Compound; Symmetry; Method; Poisson's ratio ν
Mg4Ni2Sb2RhO2; P3m1, trigonal; ML-r2SCAN+rVV10; 0.29
YPd2Fe5; Immm, orthorhombic; ML-DFT (r2SCAN); 0.35
CuNi3Pt4; P-4m2, tetragonal; ML-DFT (r2SCAN); 0.33
TiAl2Si; I4/mmm, tetragonal; ML-DFT (r2SCAN); 0.20